ML-r2SCAN+SOC predicts that Na<sub>3</sub>Ca<sub>3</sub>InP<sub>4</sub> (P6<sub>3</sub>mc) has a SOC-induced spin-splitting parameter α (conduction band) of 0.0608 eV Å.
ML-r2SCAN+SOC predicts that Bi<sub>2</sub>TeSeBr<sub>2</sub> (P3m1) has a SOC-induced spin-splitting parameter α (conduction band) of 1.2221 eV Å.
ML-r2SCAN+SOC gives Cs<sub>4</sub>AuBr<sub>3</sub> (Cmmm) a SOC-induced spin-splitting parameter α (conduction band) of 0.0000 eV Å.
ML-r2SCAN+SOC gives WSi<sub>2</sub>O<sub>6</sub> (C2/c) a SOC-induced spin-splitting parameter α (conduction band) of 0.0000 eV Å.
ML-r2SCAN+SOC gives Mg<sub>2</sub>BeZn<sub>9</sub>Te<sub>8</sub>Se<sub>4</sub> (P-1) a SOC-induced spin-splitting parameter α (conduction band) of 0.0757 eV Å.
ML-r2SCAN+SOC predicts that Zn<sub>2</sub>CrH<sub>15</sub>C<sub>10</sub>N<sub>3</sub>O<sub>7</sub> (P-1) has a SOC-induced spin-splitting parameter α (conduction band) of 0.0000 eV Å.
ML-r2SCAN+SOC gives Sm<sub>2</sub>SiO<sub>4</sub>Se (Pbcm) a SOC-induced spin-splitting parameter α (conduction band) of 0.0000 eV Å.
ML-r2SCAN+SOC gives K4AuI3 (Cmmm) a SOC-induced spin-splitting parameter α (conduction band) of 0.0000 eV Å.
ML-r2SCAN+SOC predicts that Rb<sub>3</sub>Ca<sub>2</sub>Br<sub>2</sub>F<sub>5</sub> (I4/mmm) has a SOC-induced spin-splitting parameter α (conduction band) of 0.0000 eV Å.
ML-r2SCAN+SOC gives C<sub>28</sub>H<sub>22</sub>Cl<sub>2</sub>P<sub>2</sub> (P-1) a SOC-induced spin-splitting parameter α (conduction band) of 0.0000 eV Å.
ML-r2SCAN+SOC predicts that Y<sub>3</sub>ScAu<sub>4</sub>F<sub>24</sub> (P1) has a SOC-induced spin-splitting parameter α (conduction band) of 0.0577 eV Å.
ML-r2SCAN+SOC predicts that PuF<sub>3</sub>Cl (C2/m) has a SOC-induced spin-splitting parameter α (conduction band) of 0.0000 eV Å.
ML-r2SCAN+SOC gives Ca3BaF8 (I4/mmm) a SOC-induced spin-splitting parameter α (conduction band) of 0.0000 eV Å.
ML-r2SCAN+SOC predicts that C9H10LiNO3S (P-1) has a SOC-induced spin-splitting parameter α (conduction band) of 0.0000 eV Å.
ML-r2SCAN+SOC gives C<sub>4</sub>H<sub>10</sub>N<sub>10</sub>O<sub>8</sub>P<sub>2</sub>Zn<sub>3</sub> (C2/c) a SOC-induced spin-splitting parameter α (conduction band) of 0.0000 eV Å.
ML-r2SCAN+SOC gives Na8PbS6 (R-3) a SOC-induced spin-splitting parameter α (conduction band) of 0.0000 eV Å.
ML-r2SCAN+SOC predicts that Ba<sub>4</sub>PbTi<sub>3</sub>O<sub>12</sub> (Im-3m) has a SOC-induced spin-splitting parameter α (conduction band) of 0.0000 eV Å.
ML-r2SCAN+SOC predicts that RbScF<sub>4</sub> (C2/m) has a SOC-induced spin-splitting parameter α (conduction band) of 0.0000 eV Å.
ML-r2SCAN+SOC predicts that C<sub>11</sub>H<sub>12</sub>N<sub>2</sub>OP (P-1) has a SOC-induced spin-splitting parameter α (conduction band) of 0.0000 eV Å.
ML-r2SCAN+SOC predicts that Sr<sub>5</sub>As<sub>3</sub>Br (I4/mcm) has a SOC-induced spin-splitting parameter α (conduction band) of 0.0000 eV Å.
ML-r2SCAN+SOC predicts that Na<sub>4</sub>TlBr<sub>5</sub> (I4/m) has a SOC-induced spin-splitting parameter α (conduction band) of 0.0000 eV Å.
ML-r2SCAN+SOC predicts that Ag2HfF6 (P42/mnm) has a SOC-induced spin-splitting parameter α (conduction band) of 0.0000 eV Å.
ML-r2SCAN+SOC predicts that Ag2GeCl6 (P-31m) has a SOC-induced spin-splitting parameter α (conduction band) of 0.0000 eV Å.
ML-r2SCAN+SOC gives RbHgCCl<sub>5</sub> (C2/c) a SOC-induced spin-splitting parameter α (conduction band) of 0.0000 eV Å.
ML-r2SCAN+SOC gives C<sub>16</sub>H<sub>32</sub>N<sub>4</sub>O<sub>8</sub>S<sub>2</sub> (P-1) a SOC-induced spin-splitting parameter α (conduction band) of 0.0000 eV Å.
ML-r2SCAN+SOC predicts that LiScW<sub>2</sub>O<sub>8</sub> (P-3m1) has a SOC-induced spin-splitting parameter α (conduction band) of 0.0000 eV Å.
ML-r2SCAN+SOC gives Sr<sub>2</sub>OBr<sub>2</sub> (R-3m) a SOC-induced spin-splitting parameter α (conduction band) of 0.0000 eV Å.
ML-r2SCAN+SOC predicts that NaSrNbSe<sub>4</sub> (P2<sub>1</sub>/m) has a SOC-induced spin-splitting parameter α (conduction band) of 0.0000 eV Å.
ML-r2SCAN+SOC gives KCr2RhO8 (C2/m) a SOC-induced spin-splitting parameter α (conduction band) of 0.0000 eV Å.
ML-r2SCAN+SOC gives B16H16BrNHg2 (P-1) a SOC-induced spin-splitting parameter α (conduction band) of 0.0000 eV Å.
ML-r2SCAN+SOC gives Ba<sub>5</sub>Ra<sub>5</sub>Sb<sub>4</sub>O<sub>4</sub> (P4/mmm) a SOC-induced spin-splitting parameter α (conduction band) of 0.0000 eV Å.
ML-r2SCAN+SOC gives MoSe<sub>3</sub> (Pnma) a SOC-induced spin-splitting parameter α (conduction band) of 0.0000 eV Å.